Surrogate-model predictions

monoclinic Nb₆C₅(110)/rhombohedral Pt₃Te₄(0001) by surrogate r2SCAN+rVV10 → work of separation 1.74 J/m²
Pd(001) deposited on ScPO₄(100) by surrogate r2SCAN+rVV10 (remark: this method failed a lab check: a work of adhesion's change between two substrates) → work of separation 0.82 J/m²
Ag(001) deposited on diamond-structured C(110) by surrogate r2SCAN+rVV10 (remark: this method failed its lab check) → work of separation 2.04 J/m²
I41md TaAs(001) on I4/mmm Ba2ZrS4(001) by surrogate r2SCAN+rVV10 (remark: this method failed a lab check: work of separation) → work of separation 0.3 J/m²
Al(001) deposited on Si-terminated Mo₅Si₃(110) by surrogate r2SCAN+rVV10 (remark: this method has passed no lab check, and failed one on pairs that react) → work of separation 2.14 J/m²
Re(0001) deposited on Y-terminated YB₂(0001) by surrogate r2SCAN+rVV10 (remark: this method has passed no lab check, and failed one on pairs that react) → work of separation 3.38 J/m²
monoclinic MoO₂(100)/monoclinic LaTaO₄(001) by surrogate r2SCAN+rVV10 (remark: this method failed a lab check: work of separation) → work of separation 1.1 J/m²
hexagonal Ti₅Si₃(101̄0)/rhombohedral Ti₅Al₂C₃(0001) by surrogate r2SCAN+rVV10 → work of separation 4.34 J/m²
fcc Cu(111)/cubic Si(110) by surrogate r2SCAN+rVV10 (remark: this method failed a lab check: work of separation) → work of separation 2.88 J/m²
fcc Al(110)/rhombohedral RbLaO₂(101̄4) by surrogate r2SCAN+rVV10 (remark: this method failed a lab check: work of separation) → work of separation 1.04 J/m²
P-3m1 Sb2Te(0001) on R-3m NaRhO2(10-14) by surrogate r2SCAN+rVV10 (remark: this method failed a lab check: work of separation) → work of separation 0.7 J/m²
hexagonal Mg(101̄0)/cubic LaRu₂(100) by surrogate r2SCAN+rVV10 → work of separation 2.45 J/m²
fcc Cu(111)/fcc Ac(100) by surrogate r2SCAN+rVV10 → work of separation 2.42 J/m²
tetragonal TiAl(001)/hexagonal Nb₅N₆(101̄0) by surrogate r2SCAN+rVV10 → work of separation 4.68 J/m²
Y(0001) on MoO2(010) (tugarinovite structure) by surrogate r2SCAN+rVV10 (remark: this method has passed no lab check, and failed one on pairs that react) → work of separation 3.68 J/m²
tetragonal Ti₄O₅(100)/hexagonal ScTe(101̄0) by surrogate r2SCAN+rVV10 → work of separation 1.1 J/m²
fcc Ag(100)/cubic Nb₃Ge(100) by surrogate r2SCAN+rVV10 → work of separation 2.54 J/m²
orthorhombic CoB(001)/Td-WTe₂(001) by surrogate r2SCAN+rVV10 → work of separation 1.18 J/m²
Sc(0001) deposited on anatase-structured TiO₂(101) by surrogate r2SCAN+rVV10 (remark: this method failed a lab check: a work of adhesion's change between two substrates) → work of separation 2.86 J/m²
Pbca ZnSb(100) on F-43m ZnS(110) by surrogate r2SCAN+rVV10 → work of separation 0.31 J/m²
C2/m Ni3Sn4(100) on Pbam Pb3O4(110) by surrogate r2SCAN+rVV10 (remark: this method failed a lab check: work of separation) → work of separation 1.33 J/m²
CsCl-type LiTl(110)/fcc Al(111) by surrogate r2SCAN+rVV10 → work of separation 1.2 J/m²
Fm-3m Ir2P(100) on Fd-3m Ge(100) by surrogate r2SCAN+rVV10 (remark: this method failed a lab check: work of separation) → work of separation 4.89 J/m²
P63/mmc Tc(0001) on I4/mcm W5Si3(110) by surrogate r2SCAN+rVV10 → work of separation 5.27 J/m²
Pm-3m TmIn3(110) on F-43m ScNiBi(110) by surrogate r2SCAN+rVV10 (remark: this method failed a lab check: work of separation) → work of separation 2.26 J/m²
Fe(110) deposited on W₂C(111) by surrogate r2SCAN+rVV10 (remark: this method has passed no lab check, and failed one on pairs that react) → work of separation 4.2 J/m²
rhombohedral Ni₃Se₂(101̄1)/tetragonal Ta₂Ni(110) by surrogate r2SCAN+rVV10 → work of separation 3.61 J/m²
hexagonal NbN(101̄1)/cubic SrMg(111) by surrogate r2SCAN+rVV10 → work of separation 2.03 J/m²
R-3m Sr2NI(10-14) on P-31m BaSb2O6(11-20) by surrogate r2SCAN+rVV10 → work of separation 0.77 J/m²
tetragonal Nb₄N₅(001)/rhombohedral HgIn(011̄2) by surrogate r2SCAN+rVV10 → work of separation 1.15 J/m²
fcc Ac(111)/hexagonal Al₅C₃N(0001) by surrogate r2SCAN+rVV10 (remark: this method failed a lab check: work of separation) → work of separation 1.17 J/m²
P6/mmm YbSi2(11-20) on P63/mmc Ti2InN(0001) by surrogate r2SCAN+rVV10 → work of separation 3.22 J/m²